Values estimated by a neural network for possibly hypothetical materials.

## non-crystalline Al29.7Si9.4O56N4.9
ML-DFT-r2SCAN results
remark: a learned potential made the glass
E_form: -2.89 eV/atom

## Ba12Ag4Pd3(001) surface (Pc, monoclinic)
ML-r2SCAN+rVV10 results
workfunction: 2.39 eV

## CaMnPd4 (F-43m)
ML-DFT-r2SCAN results
ωp: 3.95 eV

## Si0.28125Ge0.65625Sn0.0625/Si on Si0.25Ge0.75(110)
ML-HSE06+SOC results
remark: this method failed a lab check
conduction band discontinuity ΔEc (positive if higher in Si): -0.38 eV